Properties predicted by machine learning for known or invented materials.

## In3Ti/amorphous Al2O3 gate stack, interfacial oxygen 4.5 nm⁻²
ML-r2SCAN meta-GGA results
remark: a learned potential made the glass
work of separation with slabs frozen at the interface geometry: 2.11 J m⁻²